Zr2AlC [P6_3/mmc, hexagonal], Al–Zr exchange defect, charge: 0 by ML-DFT-r2SCAN -> E_f (close antisite pair) 3.4 eV
Sr3Al7V3Cu2Sn2 [R3m, rhombohedral], (11-26)-oriented surface by ML-DFT-r2SCAN -> work function Φ 3.6 eV
MgMnZrS4 [P-3m1] by ML-DFT-r2SCAN -> K_0 66 GPa
RbHfAsSe [P21/m], (001) surface by an ML model of the study of adsorption in HSE06+D4 (starting from r2SCAN+D4's structures) -> HSE06-D4 adsorption energy of CO -0.3 eV
aluminum phosphide (110)/TaIr3 interface by ML-DFT-r2SCAN -> γ_int 1.2 J/m2
C7H10O5 [Pmn2_1, orthorhombic], B atom occupying a C lattice site (B_C) by ML-DD-RSH-CAM (remark: further charges may be stable) -> (0/-1) charge transition level above the VBM 4.7 eV
ZrScCd14 [P3m1] by ML-DFT-r2SCAN -> electrical resistivity at 300 K 30 μΩ·cm
Bi4SiSe7 [P-3m1, trigonal], P interstitial (P_i) by an ML model of the study of a defect (r2SCAN+rVV10, against HSE06's band edges) (remark: further charges may be stable) -> defect formation enthalpy at mid-gap E_F under the growth conditions most favourable to the defect 0.5 eV